Surrogate-model predictions

Within ML-estimated HSE06, a nearest-neighbor pair of a Mn interstitial and O substituting for N in w-AlN is found to have a reaction energy gain for O_N(+1) + Mn_i(0) → O_N–Mn_i(+1) of 0.34 eV.
Be at an interstitial site as a nearest neighbour of an interstitial Be atom in α-Al2O3 was studied in ML-estimated HSE06, where its binding energy (positive if they attract) (between neutral defects) equals 0.96 eV.
A Br atom occupying a S site next to Ta substituting for W in bulk 2H-WS2 was studied in surrogate HSE06, where its complex binding energy for total charge 0 equals 0.62 eV.
B occupying one Ga site as a nearest neighbour of one Ca atom in place of a host Ga atom in β-Ga2O3 (C2/m) was studied in surrogate HSE06, where its neutral-state association energy equals 0.91 eV.
A pair made of a nitrogen vacancy and a vanadium interstitial in wurtzite GaN (P6_3mc) was studied in ML-predicted HSE06, where its binding energy ((V_N–vanadium_i)^{•••} formed from V_N^{•} + vanadium_i^{••}, positive means attraction) equals 0.04 eV.
As on the La sublattice as a nearest neighbour of one Al atom in place of a host La atom in A-type La2O3 was studied in ML-estimated HSE06, where its binding energy of the 0 complex equals 0.38 eV.
Y substituting for Sn next to a Li atom at an interstitial site in rutile SnO2 (P42/mnm) was studied in ML-predicted HSE06, where its binding energy of the neutral pair equals 2.73 eV.
Within surrogate HSE06, Sr on the Si site beside Hf substituting for Si in HfSiO4 (I41/amd) is found to have an association energy for Hf_Si(-1) + Sr_Si(-2) → Hf_Si–Sr_Si(-3) of -0.31 eV.